Rough figures, taken from calculations and perturbed at random.

When the Sr3GaN3(0001)/hexagonal ZnS(0001)A [4H polytype] heterointerface is treated with approximate r2SCAN+rVV10 with HSE06 band edges, the conduction band offset Ec(film) − Ec(substrate) is about -2.04 eV.
We consider the AgGaTe2(101)/ZnO(11-20) heterointerface, for which the approximate r2SCAN+rVV10 with HSE06 band edges conduction band offset Ec(film) − Ec(substrate) is about -0.40 eV.
Our approximate r2SCAN+rVV10 with HSE06 band edges estimate of the conduction band offset Ec(film) − Ec(substrate) for the BeSe(110)/Bi2SiO5(100) heterointerface is 0.85 eV.
Within approximate r2SCAN+rVV10 with HSE06 band edges, the conduction band offset Ec(film) − Ec(substrate) for the Li2CN2(101)/Si2N2O(110) heterointerface comes to about 0.47 eV.
Turning to P-43m Cu3VS4(110) on F-43m ZnTe(110), the approximate r2SCAN+rVV10 with HSE06 band edges conduction band offset Ec(film) − Ec(substrate) amounts to -0.53 eV.
In approximate r2SCAN+rVV10 with HSE06 band edges, the conduction band offset Ec(film) − Ec(substrate) associated with the Ag2BaS2(0001)/CsO(010) heterointerface is about -2.5 eV.
[approximate r2SCAN+rVV10 with HSE06 band edges] The conduction band offset Ec(film) − Ec(substrate) for the Sc2O3(100)/PbS(100) heterointerface is about 2.5 eV.
With approximate r2SCAN+rVV10 with HSE06 band edges, the conduction band offset Ec(film) − Ec(substrate) for the SiO2(001) [P4_12_12]/MgSc2S4(100) heterointerface is about 2.53 eV.
The entry for P42/nmc HfO2(001) on Pm-3m Mg3NF3(100) records the approximate r2SCAN+rVV10 with HSE06 band edges conduction band offset Ec(film) − Ec(substrate) as -1.46 eV.
The approximate r2SCAN+rVV10 with HSE06 band edges value of the conduction band offset Ec(film) − Ec(substrate) for the Rb2S3(010)/hexagonal GaN(11-20) heterointerface is about -0.1 eV.
System: the TeO2(100)/Lu2SiO5(11-1) heterointerface; functional: approximate r2SCAN+rVV10 with HSE06 band edges; conduction band offset Ec(film) − Ec(substrate): about -1.41 eV.
The short answer is that the approximate r2SCAN+rVV10 with HSE06 band edges conduction band offset Ec(film) − Ec(substrate) for P63/mmc BaAgSb(0001) on F-43m InP(111)B is 0.20 eV.
In the approximate r2SCAN+rVV10 with HSE06 band edges description of the CaCrO4(100)/GaGeTe(0001) heterointerface, the conduction band offset Ec(film) − Ec(substrate) is about -0.83 eV.
The approximate r2SCAN+rVV10 with HSE06 band edges functional places the conduction band offset Ec(film) − Ec(substrate) for the CuInO2(01-12)/TlInSe2(110) heterointerface at 0.32 eV.
